monolayer SnSe₂ contacted by Pd(111) / ML-r2SCAN+rVV10 with HSE06 band edges (remark: this method failed a lab check) / Φ_Bn 0.2 eV
monolayer MoS₂ contacted by Cu(110) / ML-r2SCAN+rVV10 with HSE06 band edges (remark: this method failed a lab check) / Φ_Bn 0.5 eV
monolayer α-In₂Se₃ (octahedral In down) contacted by ZrTe₂ / ML-r2SCAN+rVV10 with HSE06 band edges (remark: this method failed a lab check) / Φ_Bn -0.1 eV
monolayer HfS₂ contacted by Al(111) / ML-r2SCAN+rVV10 with HSE06 band edges (remark: this method failed a lab check) / Φ_Bn 0.3 eV
monolayer SnSe₂ contacted by Mg(10-10) / ML-r2SCAN+rVV10 with HSE06 band edges (remark: this method failed a lab check) / Φ_Bn 0.0 eV
monolayer MoS2 on WSi2(110) / ML-r2SCAN+rVV10 with HSE06 band edges (remark: this method failed a lab check) / Φ_Bn 0.5 eV
monolayer HfS2 on Ta2Se / ML-r2SCAN+rVV10 with HSE06 band edges (remark: this method failed a lab check) / Φ_Bn 0.2 eV
monolayer BiOCl on WSi2(110) / ML-r2SCAN+rVV10 with HSE06 band edges (remark: this method failed a lab check) / Φ_Bn -0.4 eV
monolayer Bi₂Te₃ contacted by Ru(0001) / ML-r2SCAN+rVV10 with HSE06 band edges (remark: this method failed a lab check) / Φ_Bn -0.7 eV
monolayer ZrS₃ contacted by Co(10-10) / ML-r2SCAN+rVV10 with HSE06 band edges (remark: this method failed a lab check) / Φ_Bn 0.2 eV
monolayer MoS₂ contacted by TiS₂ / ML-r2SCAN+rVV10 with HSE06 band edges (remark: this method failed a lab check) / Φ_Bn 1.6 eV
monolayer SnS on ZrC(100) / ML-r2SCAN+rVV10 with HSE06 band edges (remark: this method failed a lab check) / Φ_Bn 1.2 eV